Values estimated by a neural network for real and hypothetical materials (not calculations).

| compound | symmetry | functional | remark | predicted E_gap [eV] |
|---|---|---|---|---|
| ZrBi2AsN3 | P212121, No. 19 | ML-hybrid DFT (HSE06) | - | 0.69 |
| K2Li8O5 | P21/m, No. 11 | ML-evGW0 | - | 7.02 |
| Tm2HfO5 | Pnma, No. 62 | ML-GW (G0W0 from r2SCAN) | 4f levels left out | 6.03 |
| Sc3Zn10P14N33 | Ima2, No. 46 | ML-hybrid DFT (HSE06) | - | 3.83 |
| Ca2Pt4Ge3P | P-4m2, No. 115 | ML-hybrid DFT (HSE06) | - | 0.00 |
| Rb2HgTe2 | Ibam, No. 72 | ML-hybrid DFT (HSE06) | - | 2.00 |
| CaMnSn2O7 | C2, No. 5 | ML-hybrid DFT (HSE06) | - | 2.93 |
| Na3Al2P3 | Cmcm, No. 63 | ML-hybrid DFT (HSE06) | - | 2.22 |
| KTlF4 | P4/mmm, No. 123 | ML-G0W0 with spin-orbit coupling | - | 5.83 |
| Ta2Te2Bi | C2/m, No. 12 | ML-hybrid DFT (HSE06) | - | 0.00 |
| LuBiS3 | Pnma, No. 62 | ML-hybrid DFT (HSE06) | - | 2.44 |
| Cu2TiSe3 | C2/m, No. 12 | ML-hybrid DFT (HSE06) | - | 0.87 |